Machine-learning estimates, not calculations

Within surrogate HSE06, Ca substituting for C with a single Zn atom replacing C as its nearest neighbour in 4H-SiC (P63mc) is found to have a binding energy of the pair in charge state 0 of 2.29 eV.
The nearest-neighbour pair of Be occupying one Al site and Na on the Al sublattice in sapphire (Al2O3) was studied in ML-HSE06, where its pair binding energy (Be_Al(-1) + Na_Al(0) → Be_Al–Na_Al(-1)) equals 1.17 eV.